Machine-learning estimates for known or invented materials (not first-principles results):

Cu4S (space group P-421c) was studied in ML-DFT-r2SCAN, where its mean linear thermal expansion at 300 K equals 19.5 ppm/K.
the thorium gallium sulfide Th<sub>3</sub>Ga<sub>2</sub>S<sub>2</sub> (space group R-3m) was studied in ML-r2SCAN, quasi-harmonic to first order, where its mean linear thermal expansion at 300 K by r2SCAN equals 9.6 10⁻⁶/K.
the tungsten hafnium nitride WHf<sub>3</sub>N<sub>4</sub> (space group Pm-3m) was studied in ML-r2SCAN, quasi-harmonic to first order, where its mean linear thermal expansion at 300 K by r2SCAN equals 7.2 10⁻⁶/K.
ZrVAl intermetallic (space group Amm2) was studied in ML-r2SCAN, quasi-harmonic to first order, where its mean linear thermal expansion at 300 K by r2SCAN equals 8.5 10⁻⁶/K.
Within ML-DFT-r2SCAN, Mg<sub>7</sub>Pd<sub>3</sub>Rh<sub>2</sub> intermetallic (space group Pm-3m) is found to have a mean linear thermal expansion at 300 K of 13.7 ppm/K.
Within ML-r2SCAN+rVV10, Sr<sub>21</sub>Ca<sub>7</sub>Co<sub>2</sub>Sb<sub>12</sub>O<sub>6</sub> (space group I4/mmm) is found to have a mean linear thermal expansion at 300 K of 14.2 ppm/K.
silver niobium oxide (space group R3c) was studied in ML-r2SCAN, quasi-harmonic to first order, where its mean linear thermal expansion at 300 K by r2SCAN equals 8.7 10⁻⁶/K.
Within ML-r2SCAN, quasi-harmonic to first order, Hf<sub>2</sub>ON<sub>2</sub> (space group P2<sub>1</sub>/c) is found to have a mean linear thermal expansion at 300 K by r2SCAN of 5.9 10⁻⁶/K.